Neural-network predictions (not calculations):

amorphous (SiO$_{2}$)$_{0.656}$(CaO)$_{0.251}$(Y$_{2}$O$_{3}$)$_{0.06}$(B$_{2}$O$_{3}$)$_{0.033}$ / ML-r2SCAN+rVV10 (remark: a learned potential made the glass) / Young's modulus 70 GPa
ZnCoGa$_{4}$Te$_{8}$ (P$\bar{4}$, #81) / ML-r2SCAN+rVV10 / estimated band gap 0.93 eV
VIr/InAlAs$_{2}$(110) / ML-r2SCAN with HSE06 band edges (remark: this method failed a lab check) / electron barrier 0.47 eV
Pt$_{2}$Sn$_{3}$/InP(001) / ML-r2SCAN with HSE06 band edges (remark: this method failed a lab check) / electron barrier 0.45 eV
P solute in Ni at 750 K / ML-r2SCAN meta-GGA / free energy of segregation to grain boundaries -1.02 eV
P63/mmc Co(0001) on F-43m HoNiSb(100) / ML-r2SCAN+rVV10 with HSE06 band edges (remark: this method failed a lab check; 4f levels left out) / electron barrier 0.17 eV
Hf₀.₆₄Ti₀.₂₈Zr₀.₀₈Ox glass / ML-r2SCAN with HSE06's shift (remark: a learned potential made the glass; this method failed a lab check) / estimated Tauc gap 4.32 eV
Sr$_{2}$EuGa$_{6}$As$_{6}$O$_{21}$ (P$\bar{1}$, #2) / ML-r2SCAN meta-GGA / hole mass 48 m_e